Compound  Space group  System  Theory  Close anti-site pair energy [eV]
orthorhombic Sr3Y2Si3  Pbam  interchange of one Si atom and one Y atom, charge: 0  ML-r²SCAN  3.43
rhombohedral RbPaAs2  R-3m  interchange of one Pa atom and one Rb atom, charge: 0  ML-r²SCAN  2.98
CdTa2Se6  Pnma  Cd and Ta on each other's sites, charge: 0  ML-r²SCAN  2.17
triclinic K3Ni3Mo2O11  P-1  interchange of one Mo atom and one Ni atom, charge: 0  ML-r2SCAN+U  3.34
tetragonal Ca4As2O  I4/mmm  interchange of one As atom and one Ca atom, charge: 0  ML-r2SCAN+rVV10  7.33
In8PAs7  F-43m  As and P on each other's sites, charge: 0  ML-r2SCAN+rVV10  -0.08
C12H14O6  P21/c  O and C on each other's sites, charge: 0  ML-r²SCAN  0.60
ErIrMg  Pnma  Mg and Ir on each other's sites, charge: 0  ML-r²SCAN  1.94
trigonal CsTh2As2P  P-3m1  interchange of one P atom and one As atom, charge: 0  ML-r2SCAN+rVV10  0.05
Ag3Sn4Au3  P2/m  Ag and Sn on each other's sites, charge: 0  ML-r²SCAN  0.14
cubic CaNi3Ir4O12  Im-3  interchange of one Ni atom and one Ir atom, charge: 0  ML-r²SCAN  0.82
La4Ru3Au  P4/mmm  Au and Ru on each other's sites, charge: 0  ML-r²SCAN  -0.21
cubic CaNi7O12  Im-3  interchange of one Ca atom and one Ni atom, charge: 0  ML-r2SCAN+U  2.94
Cu5F8  C2/m  Cu and F on each other's sites, charge: 0  ML-r²SCAN  2.49
monoclinic HgScAlSiO6  C2  interchange of one Si atom and one Hg atom, charge: 0  ML-r²SCAN  3.62
trigonal Pt2In3  P-3m1  interchange of one In atom and one Pt atom, charge: 0  ML-r²SCAN  2.23